Task: estimate the ML-r2SCAN+rVV10 result for the Sn (101)/ML WSSe (S side down) junction.
Answer: unrelaxed separation energy per unit area 0.36 J m-2

Task: estimate the ML model of a dielectric-dependent hybrid + SOC result for the junction between PbTiO3 and Ba0.5Pb0.5ZrO3, pseudomorphic on Sr0.5Pb0.5SnO3(001) (remark: this method failed a lab check).
Answer: Ec(Ba0.5Pb0.5ZrO3) - Ec(PbTiO3) 1.43 eV

Task: estimate the ML-r2SCAN result for the (017) Mn3Co4 surface (space group Immm).
Answer: specific surface energy 2.38 J m-2

Task: estimate the ML-r2SCAN+rVV10 result for C6H8Li2O4 (space group P-1).
Answer: conduction-band effective mass 5.3 m₀

Task: estimate the ML-r2SCAN+rVV10 with HSE06 band edges result for a Pt (001) coating on rutile-structured SiO2 (100).
Answer: Schottky barrier to the conduction band 3.17 eV

Q: What does ML-r2SCAN+U+rVV10 give for the (115) surface of Ce4PdO9 (space group Fmmm)?
A: The ionization potential (IP) is 5.98 eV.

Task: estimate the ML-r2SCAN result for La3Ir7Cu2 (space group R-3m).
Answer: bulk elastic modulus 190 GPa

Task: estimate the ML-r2SCAN+rVV10 result for Mn4Bi9Te3Pt2 (space group P1).
Answer: estimated VBM–CBM gap 0.00 eV